Machine-learning estimates:

With ML-r²SCAN, we obtain for Ta2Zn4O9 in C2/c an estimated Eg of 3.64 eV.

Calculations on a native F interstitial (F_i) in GaRb2F5 in P4/mmm with ML-r2SCAN with HSE06 band edges (remark: further charges may be stable) yield a (−1/0) charge transition level above the VBM of 2.66 eV.

Calculations on amorphous Si88Zr12 oxynitride with 50% N with ML-r²SCAN (remark: a learned potential made the glass) yield a zero-frequency dielectric constant of 7.8.

With ML-HSE06, we obtain for a Mn-on-Y substitution in Y2O2S in P-3m1, #164 (remark: further charges may be stable) a (−1/0) charge transition level above the VBM of 1.08 eV.

Calculations on amorphous In69Ag31 oxide with ML-r2SCAN+rVV10 (remark: a learned potential made the glass) yield a per-atom formation energy of -1.46 eV per atom.

Calculations on Hf3N4 in Fd-3m with ML-r²SCAN yield a static εr of 53.9.

With ML-r2SCAN+rVV10, we obtain for non-crystalline Ta14Al12.1W3.8Si1.9O68.3 (remark: a learned potential made the glass) an elastic modulus of 84 GPa.

Calculations on amorphous Sc80Hf20 oxynitride with 33% N with ML-r2SCAN+rVV10 (remark: a learned potential made the glass) yield a per-atom formation energy of -3.09 eV per atom.

Calculations on BeAuBiS3 in Fmm2 with ML-r²SCAN yield a hole eff. mass of 0.59 m_0.

With ML-HSE06, we obtain for non-crystalline Si20.6Ta9.3Sc2.3O67.8 (remark: a learned potential made the glass) an estimated E_gap (incl. tail states) of 5.17 eV.

With ML-r²SCAN, we obtain for non-crystalline Zr27Zn3.1Te3.1Nb1O65.8 (remark: a learned potential made the glass) a zero-frequency dielectric constant of 22.7.

Calculations on the Al0.3125Ga0.6875P0.8125Sb0.1875/Zn0.875Cd0.125Se0.9375Te0.0625 heterojunction, strained to GaAs0.25P0.75 (001) with ML-HSE06+SOC (remark: this method failed a lab check) yield a valence band discontinuity ΔEv (positive if higher in Al0.3125Ga0.6875P0.8125Sb0.1875) of 0.53 eV.

Calculations on the largely disordered Zr3Os/ZrO2 interface with ML-r²SCAN (remark: a learned potential made the glass; this method failed a lab check) yield a Φm,eff of 3.61 eV.

Calculations on Al2Zr3O in P4/mbm with ML-r²SCAN yield an estimated Eg of 0.00 eV.

Calculations on non-crystalline La30.8Al15.2O24.3N29.7 with ML-r2SCAN+rVV10 (remark: a learned potential made the glass) yield an elastic modulus of 85 GPa.

With ML-HSE06, we obtain for ScCdAgBr6 in P-1 an estimated Eg of 3.43 eV.